Surrogate-model predictions

Crystal; Theory; Remark; Result
tetragonal potassium tetrachloropalladate(II) (201) covered by tetragonal dinickel boride (110); surrogate r2SCAN+rVV10; this method failed a lab check: work of separation; separation work 1.17 J m-2
tetragonal tungsten disilicide (110) covered by cubic Pd₃Sn (110); surrogate r2SCAN+rVV10; -; separation work 3.74 J m-2
orthorhombic SrCaGe (101) covered by orthorhombic Ag₃Sn (021); surrogate r2SCAN+rVV10; this method failed a lab check: work of separation; separation work 1.58 J m-2
fcc copper (111) covered by orthorhombic cobalt digermanide (111); surrogate r2SCAN+rVV10; -; separation work 2.5 J m-2
cubic rubidium hexachloroplatinate (110) covered by orthorhombic Ti₉Se₂ (010); surrogate r2SCAN+rVV10; this method failed a lab check: work of separation; separation work 1.31 J m-2
CuAu (101) deposited on α-silicon nitride-type silicon nitride (0001); surrogate r2SCAN+rVV10; this method failed its lab check; ideal work of separation (W_sep) 1.17 J m-2
tetragonal MnPd (001) covered by cubic iron (110); surrogate r2SCAN+rVV10; -; separation work 4.61 J m-2
Ni(001) on Ti-ended Ti3AlC2(0001) (312 MAX structure); surrogate r2SCAN+rVV10; this method has passed no lab check, and failed one on pairs that react; ideal work of separation (W_sep) 5.29 J m-2
tetragonal boron arsenate (100) covered by cubic tantalum carbide (100); surrogate r2SCAN+rVV10; this method failed a lab check: work of separation; separation work 0.68 J m-2
hexagonal holmium (0001) covered by hexagonal yttrium diboride (101̄1); surrogate r2SCAN+rVV10; -; separation work 2.67 J m-2
cubic LaPb₃ (110) covered by hexagonal magnesium diboride (101̄1); surrogate r2SCAN+rVV10; -; separation work 1.45 J m-2
AlB2-type yttrium disilicide (101̄0) covered by tetragonal CoGa₃ (100); surrogate r2SCAN+rVV10; -; separation work 2.4 J m-2